# ML estimates for real and hypothetical materials

Cu2NiV2O8 (C2/m) was studied in ML-r²SCAN+U (remark: without LO-TO splitting), where its top zone-centre optical mode equals 909 cm-1.
CdTi(AuO$_{3}$)$_{2}$ (R$\bar{3}$) was studied in ML-HSE06, where its predicted VBM–CBM gap equals 2.94 eV.
Within ML-r²SCAN, a (10$\bar{1}$0)-oriented surface of Zr$_{5}$Au$_{3}$N (P6$_{3}$/mcm) is found to have a ΔE_H* (r2SCAN) of -1.01 eV.
Within ML-r²SCAN+D3, a-Ge–Si–As–Te–S (18 at.% Ge, 10 at.% Si, 35 at.% As, 5 at.% Te and 32 at.% S) (remark: a learned potential made the glass) is found to have a predicted energy gap excluding band tails of 1.57 eV.
Within ML-HSE06, Co$_{23}$SbB$_{8}$As$_{32}$ (P1) is found to have a formation enthalpy of -0.19 eV per atom.
Within ML-r²SCAN, Ca$_{3}$Cu$_{3}$Ge$_{3}$Se$_{3}$O$_{20}$ (P$\bar{6}$) is found to have a formation enthalpy of -1.53 eV per atom.
A (111)-oriented surface of Sc$_{2}$MoN$_{4}$ (P2$_{1}$2$_{1}$2) was studied in an ML model of the study of adsorption in HSE06+D4 (starting from r²SCAN+rVV10's structures), where its E$_{ads}$(O) from HSE06+D4 equals 0.14 eV.
Within ML-r²SCAN, the (321) surface of Ta24Os5Al3 (Im-3) is found to have a surface energy γ of 3.02 J/m^2.